Estimates for ideal, clean interfaces

Fd-3m LaRh2(100) on I-42m Cu2WS4(001) was studied in ML-estimated r2SCAN+rVV10 (remark: this method failed a lab check: work of separation), where its work of separation equals 1.73 J/m².
Within ML-estimated r2SCAN+rVV10, rhombohedral Bi(0001) on top of rhombohedral Ca2AsI(10-11) (remark: this method failed a lab check: work of separation) is found to have a work of separation of 0.3 J/m².
Within ML-estimated r2SCAN+rVV10, trigonal V6C5(0001) on top of hexagonal Ti2AlC(0001) is found to have a work of separation of 6.03 J/m².
C15 YNi2(110) on top of C15 MgCu2(100) was studied in ML-estimated r2SCAN+rVV10, where its work of separation equals 2.92 J/m².
rhombohedral MoB2(10-14) on top of hexagonal NbSe2(0001) was studied in ML-estimated r2SCAN+rVV10, where its work of separation equals 1.23 J/m².
rhombohedral Ni3Se2(01-12) on top of monoclinic Te2O5(001) was studied in ML-estimated r2SCAN+rVV10 (remark: this method failed a lab check: work of separation), where its work of separation equals 0.54 J/m².
fcc Al(111) on top of orthorhombic CsS(010) was studied in ML-estimated r2SCAN+rVV10 (remark: this method failed a lab check: work of separation), where its work of separation equals 0.84 J/m².
Im-3m Ta(110) on P63mc CdS(0001)B was studied in ML-estimated r2SCAN+rVV10 (remark: this method failed a lab check: work of separation), where its work of separation equals 3.15 J/m².
cubic TbHg(111) on top of CsCl-type HoHg(110) was studied in ML-estimated r2SCAN+rVV10, where its work of separation equals 2.2 J/m².
Within ML-estimated r2SCAN+rVV10, Mn5Si3-type Y5Si3(0001) on top of trigonal SrZn2As2(0001) (remark: this method failed a lab check: work of separation) is found to have a work of separation of 1.95 J/m².
TaN(10-11) [P-62m] on top of cubic ScPt(110) was studied in ML-estimated r2SCAN+rVV10, where its work of separation equals 2.97 J/m².
hexagonal Tb(0001) on top of cubic ScS(100) was studied in ML-estimated r2SCAN+rVV10, where its work of separation equals 1.63 J/m².
Within ML-estimated r2SCAN+rVV10, cubic VH2(110) on top of γ-Sr2GeSe4(100) (remark: this method failed a lab check: work of separation) is found to have a work of separation of 0.79 J/m².
Within ML-estimated r2SCAN+rVV10, fcc Pd(111) on top of tetragonal MgH2(100) (remark: this method failed a lab check: work of separation) is found to have a work of separation of 2.69 J/m².
Within ML-estimated r2SCAN+rVV10, cubic ScPd3(100) on top of rhombohedral Sr2NBr(10-11) (remark: this method failed a lab check: work of separation) is found to have a work of separation of 0.9 J/m².
fcc Pd(110) on top of tetragonal Sr3Ti2O7(001) was studied in ML-estimated r2SCAN+rVV10 (remark: this method failed a lab check: work of separation), where its work of separation equals 1.65 J/m².
orthorhombic CaAg(001) on top of cubic La(100) was studied in ML-estimated r2SCAN+rVV10, where its work of separation equals 1.56 J/m².
Within ML-estimated r2SCAN+rVV10, P6/mmm La10Si8O3(10-10) on Cmcm HfSi2(010) is found to have a work of separation of 2.29 J/m².
Within ML-estimated r2SCAN+rVV10, cubic MgAu(110) on top of hexagonal PtSb(10-10) is found to have a work of separation of 1.33 J/m².
Within ML-estimated r2SCAN+rVV10, CsCl-type LiTl(110) on top of cubic ScPd3(110) is found to have a work of separation of 2.65 J/m².
Within ML-estimated r2SCAN+rVV10, P63/mmc Nb2GaC(0001) on R-3m RbDyO2(0001) (remark: this method failed a lab check: work of separation) is found to have a work of separation of 0.54 J/m².
Within ML-estimated r2SCAN+rVV10, tetragonal NbP(101) on top of hcp Tl(10-10) is found to have a work of separation of 1.48 J/m².
Within ML-estimated r2SCAN+rVV10, bcc Nb(100) on top of L21 Co2FeAl(110) is found to have a work of separation of 4.08 J/m².
Within ML-estimated r2SCAN+rVV10, hexagonal Be(0001) on top of hexagonal Tm(10-10) is found to have a work of separation of 2.91 J/m².